Compound; Space group; Case; Method; Remark; Result
BSe; R3̄m; Hᵢ; an ML model of the study of a defect (r2SCAN+rVV10, against HSE06's band edges); further charges may be stable; ΔE_f of the defect at midgap under optimal growth conditions for its formation 2.58 eV
C₇H₁₂N₄O₅; P2₁; -; ML-DFT (r2SCAN); -; κ_L (avg., isotopically pure, 300 K, r2SCAN-BTE) 1.35 W m⁻¹ K⁻¹
Y on InAlAs2(001); -; -; ML-DFT (r2SCAN); -; energy per unit interface area -3.10 J/m^2
TaIr/GaSb(110) stack; -; -; ML-r2SCAN with HSE06 band edges; this method failed a lab check; electron Schottky barrier 0.31 eV
Rh₃MgO₆; Cmmm; -; ML-DFT (r2SCAN); -; ω_p 1.97 eV
Ca₇BaF₁₆; P4₂/mnm; F hopping between interstitial positions, ion charge: -1, path: the easiest; ML-HSE06 on a learned potential's paths; -; activation energy for migration 0.48 eV
YCu₅/Ge(001) stack; -; -; ML-r2SCAN with HSE06 band edges; this method failed a lab check; electron Schottky barrier 0.31 eV
Ba₂Si₃O₁₂Ir₂(100); P2₁3; -; ML-DFT (r2SCAN); -; ionisation energy 4.96 eV